| Formula | Symmetry | System | Theory | Remark | Result |
|---|---|---|---|---|---|
| NiCo3Sn6Te6 | R-3 | (02-21) surface | ML-BEEF-vdW, on RPBE's structures | - | adsorption energy of O by BEEF-vdW 0.60 eV |
| BaSr2Al2N4 | Pnna | (112) surface, from the bulk band edges | ML-hybrid DFT (HSE06) | - | ionization energy 2.62 eV |
| a-Si25.1Al13.5O42.9N18.4 | - | - | ML-r2SCAN+rVV10 | a learned potential made the glass | density 2.77 g/cm³ |
| amorphous silicon yttrium aluminum oxide (Si0.41Y0.3Al0.29O1.705) | - | - | ML-DFT (r2SCAN) | a learned potential made the glass | formation energy -3.25 eV/atom |
| triclinic CaGe2O5 | - | - | ML-DFT (r2SCAN) | - | static dielectric constant 11.2 |
| Ru with Ta in solid solution (450 K) | - | - | ML-DFT (r2SCAN) | - | free energy of segregation to grain boundaries -0.26 eV |
| GdNiC2 | Amm2 | - | ML-r2SCAN, quasi-harmonic to first order | - | mean linear thermal expansion at 300 K by r2SCAN 7.8 10⁻⁶/K |
| BaSrCa2Zn2Sb4 | Cmc21 | - | ML-r2SCAN+rVV10 | - | mean electron effective mass 0.28 m_e |
| LaNi3AuGa | P2/m | - | ML-DFT (r2SCAN) | - | bulk modulus 130 GPa |
| MgNbN2 | P31m | - | ML-DFT (r2SCAN) | - | predicted band gap 0.00 eV |
| SrPd3 | Pm-3m | - | ML-DFT (r2SCAN) | without LO-TO splitting | highest zone-center phonon frequency 176 cm-1 |
| Sr4CaGa4O11 | P-1 | - | ML-DFT (r2SCAN) | - | static dielectric constant 11.8 |